Predictions of a model fitted to DFT for real and hypothetical materials (not simulated directly).

* KCrVBr6 (space group P-31c): ML-r²SCAN+rVV10 and HSE06 static εr 5.39
* PbN2Br2 (space group C2/m): ML-r²SCAN static εr 13.2
* CeTl2P2S7 (space group P21/c): ML-r²SCAN and r²SCAN+rVV10 static εr 13.4
* SrAgI3 (space group Pnma): ML-r²SCAN and r²SCAN+rVV10 static εr 8.0
* Rb2TeO4 (space group P21/c): ML-r²SCANh static εr 6.9
* MgAg2O4 (space group I41/a): ML-r²SCAN and PBEsol+U static εr 17.6
* PrTeMo3PO16 (space group P1): ML-r²SCAN+U static εr 14.7
* Zn3SrTe2S3 (space group Pc): ML-HSE06 static εr 12.0
* AlBaAsO5 (space group P3121): ML-HSE06 static εr 8.6
* SnKSbTe3 (space group P21/m): ML-r²SCAN and r²SCAN+rVV10 static εr 46.5
* ZnP3 (space group C2/m): ML-r²SCAN and r²SCAN+rVV10 static εr 12.5
* SnZn2F8 (space group P-1): ML-r²SCAN and r²SCAN+rVV10 static εr 6.7
* Pt3CdO4 (space group Cm): ML-B3LYP static εr 12.5
* Tl6MnBr8 (space group Fm-3m): ML-r²SCAN+U+rVV10 and HSE06 static εr 12.6
* SbIn2Se4 (space group P4/nnc): ML-r²SCAN static εr 19.8
* Na2Mo2O7 (space group P-1): ML-r²SCAN static εr 9.8
* RuCdLa2O6 (space group R-3): ML-r²SCAN and HSE06 static εr 26.5
* PbZnVO4(OH) (space group P212121): ML-r²SCAN+U and HSE06 static εr 18.9
* FrCs3Pu2Re6Cl2O4 (space group P21): ML-r²SCANh static εr 11.9
* Al4Y2Ba6O15 (space group C2): ML-r²SCAN static εr 19.4
* Ti3MnO8 (space group C2/c): ML-r²SCAN+U and HSE06 static εr 46.1
* Fe2Hg3S2Cl4 (space group C2/m): ML-HSEsol static εr 10.7
* TiSr6Si3O14 (space group Cmm2): ML-r²SCAN static εr 12.6
* V2BaO6 (space group Pbcn): ML-r²SCAN static εr 21.2
* Bi2Te3 (space group P-3m1): ML-r²SCAN and r²SCAN+rVV10 static εr 59.7
* Ba2Cu(OH)6 (space group P21/c): ML-r²SCAN+U, with HSE06's ε∞ static εr 11.4
* GdTaTe4 (space group I41/a): ML-r²SCAN, with HSE06's ε∞ static εr 21.4
* Rb9Hg10H6Cl10F25 (space group P-1): ML-r²SCAN static εr 8.8
* WPbO4 (space group Pbcn): ML-r²SCAN static εr 26.9
* TiGe2O6 (space group P42/mnm): ML-r²SCANh static εr 24.0
* Fe2Ca3O5Cl2 (space group I4/mmm): ML-r²SCAN+U and HSE06 static εr 23.4
* TcIn14MgO24 (space group P1): ML-r²SCAN static εr 12.8